Rough figures, taken from calculations and perturbed at random

| crystal | symmetry | case | theory | remark | result |
|---|---|---|---|---|---|
| monoclinic HfO2 | - | Sn occupying one Hf site next to substitutional N on the O site | approximate HSE06 | the host may rearrange around N_O–Sn_Hf(+5) | +5/+4 transition level relative to the CBM (downward) 4.88 eV |
| InGaZnO4 | P2/m | Al on Zn's site next to interstitial F, an ordered alloy | approximate HSE06 | the host may rearrange around Al_Zn–F_i(+1) | charge transition level (+1/0) below the conduction band minimum 2.61 eV |
| wurtzite GaN | - | Sc on Ga's site next to a vacancy of Ga | approximate HSE06 | Sc_Ga–v_Ga can rearrange into a lower defect | depth of the -2/-3 level below the CBM 1.1 eV |
| bixbyite In2O3 | - | 1NN complex of C on the O sublattice with one Mg atom in place of a host In atom | approximate HSE06 | C_O–Mg_In(+5) may not be converged; C_O–Mg_In(+3) has rearranged away from the named sites | charge transition level (+5/+3) below the conduction band minimum 0.69 eV |
| m-ZrO2 | - | Y atom occupying a Zr site beside N replacing an O atom | approximate HSE06 | N_O–Y_Zr(+6) has rearranged away from the named sites; the host may rearrange around N_O–Y_Zr(+6); N_O–Y_Zr(+6) may not be converged | +6/+4 transition level relative to the CBM (downward) 4.62 eV |
| diamond cubic Si | Fd-3m | nearest-neighbour pair of Se on the Si sublattice and the As-on-Si substitution | approximate HSE06 | at or just beyond a band edge in HSE06 | transition level below conduction band (+2/+1) 1.09 eV |
| ZrSiO4 | I41/amd | complex of F replacing an O atom and La on the Zr site | approximate HSE06 | - | +1/0 transition level relative to the CBM (downward) 6.25 eV |
| 3C-SiC | - | N_C substitutional defect and the V_Si defect on neighbouring sites | approximate HSE06 | - | energy of the +1/0 transition below the conduction band bottom 2.36 eV |